Properties predicted by machine learning for materials that may not exist.

TiAl(101) on top of PbF₂(111) (fluorite structure); ML-r2SCAN+rVV10 with HSE06 band edges; n-type barrier height 1.94 eV
Re(0001) on B2O3(01−11) (trigonal boria structure); ML-r2SCAN+rVV10 with HSE06 band edges; n-type barrier height 3.37 eV